Values estimated by a neural network for real and hypothetical materials (not calculations):

an ML model of the study of a defect (r2SCAN, against HSE06's band edges) gives an interstitial H atom in zircon-type gadolinium(III) arsenate (remark: further charges may be stable) a defect's formation energy in mid-gap, under the growth that favours it of 0.98 eV. an ML model of the study of a defect (r2SCAN, against HSE06's band edges) predicts that a Sn dopant on a Ti site in Pb3NdAlTi3O12 in R3c, #161 (remark: further charges may be stable) has a defect's formation energy in mid-gap, under the growth that favours it of 0.39 eV. ML-r2SCAN+rVV10 with HSE06 band edges predicts that a vacant Sr site in Sr4CuAsS3 in P63/mmc, #194 (at the chemical potential limit most favorable to the defect) (remark: further charges may be stable) has a formation energy with Fermi level in mid gap of 1.09 eV. ML-r2SCAN with HSE06 band edges gives a Br dopant on a S site in Cu10Te4S13 in Cm, #8 (at the chemical potential limit most favorable to the defect) (remark: further charges may be stable) a formation energy with Fermi level in mid gap of 0.94 eV. ML-r2SCAN with HSE06 band edges gives a Sb dopant on a P site in iron diphosphide in Pnnm, #58 (at the chemical potential limit most favorable to the defect) (remark: further charges may be stable) a formation energy with Fermi level in mid gap of 1.42 eV. ML-r2SCAN+rVV10 with HSE06 band edges gives a F dopant on a S site in ordered SiSe1.5S0.5 in Cm, #8 (at the chemical potential limit most favorable to the defect) (remark: further charges may be stable) a formation energy with Fermi level in mid gap of 1.70 eV. ML-r2SCAN with HSE06 band edges predicts that a Ca antisite on the Sr site in strontium calcium silicide (SrCaSi) in Pnma, #62 (at the chemical potential limit most favorable to the defect) (remark: further charges may be stable) has a formation energy with Fermi level in mid gap of 0.06 eV. an ML model of the study of a defect (r2SCAN, against HSE06's band edges) predicts that Br on S's site in La2MgZnS5 in Cmc21 (remark: further charges may be stable) has a defect's formation energy in mid-gap, under the growth that favours it of -0.42 eV. ML-r2SCAN with HSE06 band edges predicts that an Al dopant on a Ti site in BT4 in Pmmn, #59 (at the chemical potential limit most favorable to the defect) (remark: further charges may be stable) has a formation energy with Fermi level in mid gap of 0.45 eV. ML-r2SCAN with HSE06 band edges predicts that Co on Mg's site in AgMg2InS4 in I-42m (in the growth that favours it most) (remark: further charges may be stable) has a formation energy with Fermi level in mid gap of 0.17 eV. ML-r2SCAN with HSE06 band edges gives a F dopant on an O site in Y2TeO6 in P321, #150 (at the chemical potential limit most favorable to the defect) (remark: further charges may be stable) a formation energy with Fermi level in mid gap of 0.59 eV. an ML model of the study of a defect (r2SCAN, against HSE06's band edges) predicts that an interstitial H atom in copper germanium sulphide in Cc, #9 (remark: further charges may be stable) has a defect's formation energy in mid-gap, under the growth that favours it of 1.68 eV.